Estimates for ideal, clean interfaces

Formula	Method	Remark	Result
Rh2P(111)/Ti2AlN(0001)	estimated r2SCAN+rVV10	-	ideal work of separation (W_sep) 4.5 J/m^2
Cu(111) deposited on B-terminated MgB2(0001)	estimated r2SCAN+rVV10	this method has passed no lab check, and failed one on pairs that react	separation work 4 J/m^2
Pm-3m ErMg(100) on Fm-3m Li2S(110)	estimated r2SCAN+rVV10	this method failed a lab check: work of separation	ideal work of separation (W_sep) 1 J/m^2
I4/mcm Fe2B(001) on Fm-3m Th(110)	estimated r2SCAN+rVV10	-	ideal work of separation (W_sep) 3.9 J/m^2